junction between AlGaAs (18.75% Al) and Si₀.₇₁₈₇₅Ge₀.₂₁₈₇₅Sn₀.₀₆₂₅ on GaAs(001) by ML-HSE06 + SOC (remark: this method failed a lab check) -> ΔE_c (second layer relative to the first layer) -0.43 eV
AlCl3 (space group R-3), (0001) surface by ML-r2SCAN+U+rVV10 -> surface energy γ 0.10 J m-2
Si0.9375Ge0.0625/In0.875Ga0.125P on InP(001) by ML-HSE06 + SOC (remark: this method failed a lab check) -> ΔE_v (first layer relative to the second layer) 0.45 eV
Y₃Ge₆SbTe₁₂(101̄) slab (space group P1̄) by ML-r2SCAN+rVV10 -> ionization potential (IP) 4.89 eV
Li₈NbO₆ (lithium niobium oxide) (space group P1̄) by ML-r2SCAN (remark: without LO-TO splitting) -> highest phonon wavenumber at q = 0 (without LO–TO splitting) 704 1/cm
Ir₃Hf/a-HfSiO₄ interface by ML-r2SCAN (remark: a learned potential made the glass; this method failed a lab check) -> metal gate effective work function 4.57 eV
film of hexagonal TaB₂(0001) on rhombohedral B₆P(101̄1) by ML-r2SCAN+rVV10 with HSE06 band edges (remark: this method failed a lab check) -> electron Schottky barrier 1.38 eV
amorphous C88N6Ta6 at 2.710 g/cm³ by ML-r2SCAN+rVV10 (remark: a learned potential made the glass) -> formation energy 0.48 eV atom⁻¹
B₂Ga₄O₉(201̄) slab (space group C2/m) by ML-r2SCAN -> ionization potential (IP) 7.74 eV
Sc3SbAs (space group P4/nmm) by ML-r2SCAN -> plasma frequency ω_p 2.63 eV
Ti₈Mg₁₈Si₃N₁₃ (space group P2₁/c) by ML-r2SCAN (remark: without LO-TO splitting) -> highest phonon wavenumber at q = 0 (without LO–TO splitting) 701 1/cm
Ca₅Ga₇P₁₁ (calcium gallium phosphide) (space group C2) by ML-G0W0 with spin-orbit coupling -> estimated VBM–CBM gap 1.70 eV
α-CaF₂(110) with a t-ZrO₂(100) overlayer, coincidence cell 2 by ML-r2SCAN+rVV10 with HSE06 band edges -> ΔE_v (film relative to the substrate) 2.74 eV
C20H22O4 (space group C2) by ML-r2SCAN -> bulk modulus B 11.5 GPa
Hf₃CO₄(0001) slab (space group R3̄m) by ML-r2SCAN -> surface energy γ 0.71 J m-2
As₅P₃S₁₂ (space group R3) by ML-r2SCAN+rVV10 -> ΔH_f -0.19 eV atom⁻¹
Ca₂Zn₂N (calcium zinc nitride) (space group R3̄m) by ML-r2SCAN+rVV10 -> bulk modulus B 50.4 GPa
Sr₈NiHg₃F₂₄ (strontium nickel mercury fluoride) (space group P3̄) by ML-r2SCAN+U and HSE06 -> electronic part of the relative permittivity (ε_el) 2.44
Ti3Re on amorphous HfO2 by ML-r2SCAN (remark: a learned potential made the glass; this method failed a lab check) -> metal gate effective work function 3.55 eV
junction between InGaAs (31.25% In) and AlAsSb (50% Sb) on In₀.₆₂₅Ga₀.₃₇₅As(001) by ML-HSE06 + SOC (remark: this method failed a lab check) -> ΔE_c (second layer relative to the first layer) 0.88 eV
36Sc₂O₃–31.5Y₂O₃–12.6La₂O₃–19.8ZrO₂ glass (mol%) by ML-r2SCAN (remark: a learned potential made the glass) -> dielectric constant κ (static) 21.2
ZrCrSiO₅ (space group P2₁/m) by ML-HSE06 -> estimated VBM–CBM gap 3.42 eV
Cs₄Te₃S₃ (space group P2₁) by ML-r2SCAN+rVV10 -> bulk modulus B 16.1 GPa
59Nb₂O₅–41La₂O₃ glass (mol%) by ML-r2SCAN+rVV10 (remark: a learned potential made the glass) -> elastic modulus 75 GPa
monoclinic AlGa₃N₄(010) [wurtzite (11-20)] with a B2 TlCl(110) overlayer by ML-r2SCAN+rVV10 with HSE06 band edges -> ΔE_v (film relative to the substrate) -0.29 eV
amorphous Nb91Zr9 oxide by ML-r2SCAN (remark: a learned potential made the glass) -> dielectric constant κ (static) 24.1
Ag3SeS2O9F3 (space group Cmc21) by ML-r2SCAN -> bulk modulus B 27.4 GPa
Si₃₁Ge₁₄Se₄₄Te₁₁ glass by ML-r2SCAN with HSE06's shift (remark: a learned potential made the glass; this method failed a lab check) -> estimated optical band gap (Tauc) 1.55 eV
NaSbS2 (space group C2/c), at 300 K by ML-r2SCAN -> κ_lat without phonon-isotope scattering 1.29 W m⁻¹ K⁻¹
NiSi₂(111)/arsenene monolayer junction by ML-r2SCAN+rVV10 -> unrelaxed W_sep 0.73 J m-2
Ca₂PtHfO₆ (calcium platinum hafnium oxide) (space group P2₁/c), Au_Hf center, in the growth limit that most favours this defect by ML-r2SCAN with HSE06 band edges (remark: further charges may be stable) -> midgap formation energy 1.70 eV
GaAl3Sb4 (space group P-43m), Cd on Al's site by an ML model of the study of a defect (r2SCAN+rVV10, against HSE06's band edges) (remark: further charges may be stable) -> E_form (mid-gap Fermi level, growth conditions favoring the defect) 0.30 eV